Formula & Space group & System & Functional & Remark & Result \\
\hline
Ga7AsP8 & F-43m & P vacancy & ML-r2SCAN with HSE06 band edges & further charges may be stable & transition level above valence band (0/-1) 0.85 eV \\
Mo alloyed with O (T = 600 K) & - & - & ML-r²SCAN & - & free energy of segregation to grain boundaries -2.68 eV \\
Y2Sb & P4/nmm, #129 & - & ML-r2SCAN+rVV10 & - & plasma frequency 2.85 eV \\
Ca3ClO6 & P21/c & - & ML-r²SCAN & - & bulk modulus 97 GPa \\